Estimated by a model fitted to DFT

h-BN, complex of an yttrium-on-boron substitution and the boron vacancy by ML-estimated HSE06 hybrid DFT → binding energy (energy released on pairing) for Y$_{\mathrm{B}}$ (q = 0) + V$_{\mathrm{B}}$ (q = -2) -> (Y$_{\mathrm{B}}$–V$_{\mathrm{B}}$) (q = -2) 2.89 eV
α-SnO, complex of an indium-on-tin substitution and a sodium-on-tin substitution by ML-HSE06 hybrid DFT → binding energy (energy released on pairing) for In$_{\mathrm{Sn}}$ (q = -1) + Na$_{\mathrm{Sn}}$ (q = -1) + h⁺ -> (In$_{\mathrm{Sn}}$–Na$_{\mathrm{Sn}}$) (q = -1) 0.03 eV